Approximate values from a learned model for real and hypothetical materials (not simulated directly).

According to ML-r²SCAN+rVV10 on a learned potential's paths, Zn migration by the vacancy mechanism in HgZn3Te4 (P-43m) (charge: 2, path: the easiest) has a migration barrier of 1.29 eV. According to ML-HSE06 on a learned potential's paths, V$_{\mathrm{Ca}}$ migration in CaF$_{2}$ (P4$_{2}$/mnm, No. 136) (ion charge: 2, path: the easiest) has a migration barrier of 1.16 eV. At the ML-r²SCAN on a learned potential's paths level, V$_{\mathrm{Y}}$ migration in Y$_{2}$B (I4/mcm, No. 140) (path: the easiest) shows a migration barrier of 0.58 eV. At the ML-r²SCAN on a learned potential's paths level, Tl migration by the vacancy mechanism in TlTaSi3O9 (P-6c2) (charge: 1, path: the easiest) shows a migration barrier of 1.23 eV. At the ML-r²SCAN on a learned potential's paths level, Th$_{\mathrm{i}}$ diffusion in Th$_{2}$N (R-3m, No. 166) (path: the easiest) shows a migration barrier of 0.47 eV. According to ML-r²SCAN on a learned potential's paths, V$_{\mathrm{Sm}}$ migration in cubic Sm$_{2}$O$_{3}$ (ion charge: 3, path: the easiest) has a migration barrier of 2.49 eV. According to ML-HSE06 on a learned potential's paths, V$_{\mathrm{Te}}$ migration in Sr$_{6}$Te$_{5}$Mo$_{2}$Se$_{5}$ (Pma2, No. 28) (path: the easiest) has a migration barrier of 1.02 eV. According to ML-r²SCAN on a learned potential's paths, N$_{\mathrm{i}}$ diffusion in ScTa$_{3}$N$_{6}$ (P2$_{1}$/m, No. 11) (ion charge: 2, path: the easiest) has a migration barrier of 1.04 eV. According to ML-r²SCAN on a learned potential's paths, V$_{\mathrm{W}}$ migration in W$_{3}$Ge (Pm-3n, No. 223) (path: the easiest) has a migration barrier of 2.29 eV. At the ML-r²SCAN on a learned potential's paths level, V$_{\mathrm{Ni}}$ migration in NiSn$_{2}$O$_{5}$ (Cmcm, No. 63) (ion charge: 2, path: the easiest) shows a migration barrier of 1.79 eV. According to ML-r²SCAN on a learned potential's paths, V$_{\mathrm{O}}$ migration in PdAlIrO$_{6}$ (P-31c, No. 163) (path: the easiest) has a migration barrier of 1.76 eV. At the ML-r²SCAN on a learned potential's paths level, V$_{\mathrm{S}}$ migration in SiRuS$_{4}$ (P2$_{1}$/c, No. 14) (ion charge: -2, path: the easiest) shows a migration barrier of 1.34 eV. At the ML-r²SCAN on a learned potential's paths level, La$_{\mathrm{i}}$ diffusion in LaV$_{3}$O$_{9}$ (P2$_{1}$/m, No. 11) (ion charge: 3, path: the easiest) shows a migration barrier of 2.30 eV. At the ML-r²SCAN on a learned potential's paths level, O migration by the vacancy mechanism in Ti4C3O (R-3m) (path: the easiest) shows a migration barrier of 3.27 eV. At the ML-r²SCAN on a learned potential's paths level, migration of the silicon interstitial in Ho1 Pt3 Si3 Sn2 Y2 (I4mm) (path: the easiest) shows a migration barrier of 0.65 eV. According to ML-r²SCAN on a learned potential's paths, V$_{\mathrm{Cu}}$ migration in Fe$_{3}$Cu$_{6}$Ge$_{2}$PbS$_{12}$ (P2$_{1}$, No. 4) (ion charge: 1, path: the easiest) has a migration barrier of 0.79 eV. At the ML-r²SCAN on a learned potential's paths level, Al migration by the interstitial mechanism in YAl2Ge2 (P-3m1) (path: the easiest) shows a migration barrier of 0.67 eV. At the ML-r²SCAN on a learned potential's paths level, Ge migration by the interstitial mechanism in GeIn (P63/mmc) (path: the easiest) shows a migration barrier of 0.29 eV. At the ML-r²SCAN on a learned potential's paths level, La$_{\mathrm{i}}$ diffusion in La$_{2}$NiPd (Pm-3m, No. 221) (path: the easiest) shows a migration barrier of 0.30 eV. At the ML-r²SCAN on a learned potential's paths level, V$_{\mathrm{Sr}}$ migration in Sr$_{2}$CaO$_{3}$ (P-3m1, No. 164) (ion charge: 2, path: the easiest) shows a migration barrier of 1.49 eV. At the ML-r²SCAN on a learned potential's paths level, V$_{\mathrm{Ga}}$ migration in Y$_{2}$IrGa$_{10}$ (I4/mmm, No. 139) (path: the easiest) shows a migration barrier of 0.33 eV. At the ML-HSE06 on a learned potential's paths level, V$_{\mathrm{Tl}}$ migration in TlAu$_{31}$S$_{16}$ (Pm-3m, No. 221) (ion charge: 2, path: the easiest) shows a migration barrier of 1.57 eV. According to ML-HSE06 on a learned potential's paths, V$_{\mathrm{O}}$ migration in TlBi$_{25}$O$_{39}$ (P1, No. 1) (ion charge: -2, path: the easiest) has a migration barrier of 0.76 eV. At the ML-HSE06 on a learned potential's paths level, V$_{\mathrm{O}}$ migration in C$_{6}$H$_{10}$Cl$_{2}$N$_{2}$O (P-1, No. 2) (ion charge: -2, path: the easiest) shows a migration barrier of 1.05 eV.